At the ML-r²SCAN level, CoAuGa2 in P-3m1 shows a bulk modulus of 121 GPa. At the ML-r2SCAN+rVV10 level, monoclinic Hf1 Ta1 Te4 in P2/m shows a bulk modulus of 32.2 GPa. According to ML-r2SCAN+U, monoclinic Ba1 Co4 O7 Ru1 in Cc has a bulk modulus of 117 GPa. At the ML-r²SCAN level, tetragonal Cu3 In1 Pd4 in P4/mmm shows a bulk modulus of 164 GPa. At the ML-r2SCAN+rVV10 level, orthorhombic Pt1 Rb1 Se3 U1 in Cmcm shows a bulk modulus of 38.1 GPa. At the ML-r2SCAN+rVV10 level, rhombohedral ordered ScAl₀.₇₅Ga₀.₂₅P₂ in R3 shows a bulk modulus of 84 GPa. At the ML-r²SCAN level, tetragonal Ge2 Ni3 Pt1 in P4mm shows a bulk modulus of 190 GPa. At the ML-r²SCAN level, trigonal Ag1 Ca1 Mg4 in P3̄1m shows a bulk modulus of 38.0 GPa.